# Neural-network predictions for materials that may not exist (not first-principles results)

Ca10H12CdO8 [C2/c]
functional: ML-r2SCAN+rVV10 shifted to the HSE06 gap
refractive index at 589 nm: 1.90

Hf2Nb2Ag [I4/mmm]
functional: ML-r2SCAN
mean sound speed: 2.40 km/s